Calculated results with some random noise added

| formula | symmetry | system | method | remark | result |
|---|---|---|---|---|---|
| diamond-cubic Ge | - | P substituting for Ge as a nearest neighbour of As on the Ge sublattice | approximate HSE06 | - | transition level above valence band (+2/+1) 0.37 eV |
| zinc-blende SiGe | F-43m | As on Si's site next to Sn on Ge's site, an ordered alloy | approximate HSE06 | As_Si–Sn_Ge(+1) can rearrange into a lower defect; Sn_Ge(0) can rearrange into a lower defect | binding energy at E_F = the conduction band's bottom 0.44 eV |
| 2H-MoS2 | P63/mmc | F atom occupying a S site next to P on the S site | approximate HSE06 | - | E_B (neutral) 1.13 eV |
| diamond cubic Si | Fd-3m | nearest-neighbor pair of zinc on the silicon site and arsenic on the silicon site | approximate HSE06 | - | binding energy (positive if they attract) (As_Si(+1) + Zn_Si(-2) → As_Si–Zn_Si(-1)) 1.08 eV |
| polar orthorhombic HfO2 | - | first-neighbour pair formed by Y on the Hf sublattice and Y on the Hf sublattice | approximate HSE06 | - | complex binding energy, Y_Hf(-1) + Y_Hf(-1) → Y_Hf–Y_Hf(-2) 0.11 eV |
| B4 ZnO | - | Mg_Zn-Sn_Zn pair | approximate HSE06 | - | energy released by the reaction Mg_Zn(0) + Sn_Zn(+1) → Mg_Zn–Sn_Zn(+1) 0.02 eV |
| CdTe | F-43m | vacancy-mediated Na_Cd (V_Cd partner) [-3], zinc-blende | approximate r2SCAN | The guest and the vacancy have formal charges of one sign, so they may repel, and be kept together only by the definition; In r2SCAN a form with the empty site further from the guest, or the host further rearranged, lies up to 0.2 eV below the lowest compact form | kinetic barrier to long-range diffusion (in all three dimensions) 0.61 eV |
| cubic In2O3 | - | nearest-neighbor pair of a W atom occupying an In site and a C atom occupying an O site | approximate HSE06 | C_O–W_In(+7) has rearranged away from the named sites; the host may rearrange around C_O–W_In(+7); C_O–W_In(+7) may not be converged; C_O–W_In(+6) has rearranged away from the named sites; the host may rearrange around C_O–W_In(+6); C_O–W_In(+6) may not be converged; a level of C_O–W_In may be missing | energy of the +7/+6 transition above the valence band top 0.95 eV |